Estimates, from a fitted model

Columns: ML-estimated bandgap [eV]; ML-estimated ε_∞; ML-estimated average volume per atom [Å³]; ML-estimated melting point [kelvin]
Ag3SeCl = 0.97 6.4 21.7 890
CrSiTe2.95Se0.05 = 0.40 13 26.9 1100
Ba0.022Zn0.66Cd0.418Cu1.85SnO4.1 = 1.89 4.8 13.15 1400
BaAl4O7 = 6.24 2.8 13.35 2200
Tb3Er2ZnB3S13 = 2.51 6.3 19.37 1500
In0.22Ga0.78P = 2.23 9 21.4 1500
CrAsSe = 0.61 13 19.12 1200
NaPPbO4 = 4.42 3.4 13.86 1100
Li0.3Na0.7AsSe2 = 1.70 7.3 24.7 670
Zn0.96In0.04S = 3.51 5.2 20.0 1800
KSiAsS4.75Se0.25 = 2.49 4.7 25.2 790
H3GeCO5 = 5.09 2.5 10.01 550
SrMnH9 = 2.68 3.9 9.01 710
V2Bi3.9Y0.1O11 = 2.33 5.6 14.42 1200
Zn0.99Al0.01Sb0.01Te0.99 = 2.23 7.4 28.2 1500
Ba2Bi4GeS10 = 1.58 8 26.0 1200
CsCo(SO4)2 [P-3] = 3.03 2.8 14.87 990
ZnCd3(SeCl2)2 = 2.85 4.1 25.5 940
B0.05Al0.95N = 5.95 4.2 10.24 2400
K2Sb15O32 = 3.42 4.1 13.99 1400
Mn0.82Co0.18O [Fm-3m] = 3.32 4.9 10.87 1900
NaSnVS4 = 1.18 6.4 21.9 1100
Li2GeGa2O6 = 5.19 3.0 11.26 1500
SmHg2InS5 = 1.98 7.1 23.5 1200